Machine-learning estimates, not calculations

1. HfO2 (Pca21), Na_Hf-Sc_Hf pair: ML-estimated HSE06 binding energy (positive if they attract) (Na_Hf(-1) + Sc_Hf(-1) → Na_Hf–Sc_Hf(-2)) 0.24 eV